Surrogate-model predictions

With ML-predicted r2SCAN+rVV10, we obtain for the hexagonal NbAu<sub>2</sub> (10-11)/cubic MgTe<sub>2</sub> (110) interface (remark: this method failed a lab check: work of separation) an interfacial work of separation of 1.6 J/m².

Calculations on the orthorhombic ZrPtGe (100)/tetragonal Cu<sub>2</sub>CdSnS<sub>4</sub> (001) interface with ML-predicted r2SCAN+rVV10 (remark: this method failed a lab check: work of separation) yield an interfacial work of separation of 2.8 J/m².

With ML-predicted r2SCAN+rVV10, we obtain for the fcc Cu (110)/cubic V<sub>3</sub>Si (100) interface an interfacial work of separation of 3.8 J/m².

With ML-predicted r2SCAN+rVV10, we obtain for the cubic FeNi<sub>3</sub> (111)/hexagonal Pt<sub>2</sub>B (0001) interface an interfacial work of separation of 4.1 J/m².

With ML-predicted r2SCAN+rVV10, we obtain for the cubic ThN (100)/α-Al (100) interface an interfacial work of separation of 2 J/m².

With ML-predicted r2SCAN+rVV10, we obtain for the bcc Nb (100)/cubic BP (100) interface (remark: this method failed a lab check: work of separation) an interfacial work of separation of 5.3 J/m².

Calculations on the W<sub>2</sub>C (101) (ζ-Fe2N structure)/Al<sub>3</sub>Sc (111) interface with ML-predicted r2SCAN+rVV10 (remark: this method has passed no lab check, and failed one on pairs that react) yield an interfacial work of separation of 3.5 J/m².

Calculations on the rhombohedral Ba<sub>2</sub>NF (01-12)/orthorhombic InVO<sub>4</sub> (010) interface with ML-predicted r2SCAN+rVV10 yield an interfacial work of separation of 1 J/m².

Calculations on the cubic PtSn<sub>2</sub> (111)/tetragonal Ca<sub>4</sub>As<sub>2</sub>O (001) interface with ML-predicted r2SCAN+rVV10 (remark: this method failed a lab check: work of separation) yield an interfacial work of separation of 0.8 J/m².

With ML-predicted r2SCAN+rVV10, we obtain for the α-Al (110)/cubic Si (110) interface (remark: this method failed a lab check: work of separation) an interfacial work of separation of 2 J/m².

Calculations on the tetragonal ScVO<sub>4</sub> (100)/rhombohedral KDyS<sub>2</sub> (0001) interface with ML-predicted r2SCAN+rVV10 yield an interfacial work of separation of 0.3 J/m².

Calculations on the monoclinic TaAs<sub>2</sub> (20-1)/orthorhombic Co<sub>2</sub>Si (101) interface with ML-predicted r2SCAN+rVV10 yield an interfacial work of separation of 3.2 J/m².

With ML-predicted r2SCAN+rVV10, we obtain for the face-centered cubic Ag (100)/cubic ScPdSb (110) interface (remark: this method failed a lab check: work of separation) an interfacial work of separation of 1.8 J/m².

With ML-predicted r2SCAN+rVV10, we obtain for the TiO<sub>2</sub> (110) (brookite structure)/Al (001) interface (remark: this method failed a lab check: a work of adhesion's change between two substrates) an interfacial work of separation of 1.1 J/m².

Calculations on Fd-3m HfMo2(111) on Fm-3m Li2O(111) with ML-predicted r2SCAN+rVV10 (remark: this method failed a lab check: work of separation) yield an interfacial work of separation of 1.6 J/m².

With ML-predicted r2SCAN+rVV10, we obtain for the tetragonal Hf<sub>3</sub>Te<sub>2</sub> (001)/CsCl-type NdCd (100) interface an interfacial work of separation of 1.8 J/m².

Calculations on the hexagonal NbAu<sub>2</sub> (10-10)/TiO<sub>2</sub> (101) [I4<sub>1</sub>/amd] interface with ML-predicted r2SCAN+rVV10 (remark: this method failed a lab check: work of separation) yield an interfacial work of separation of 2.3 J/m².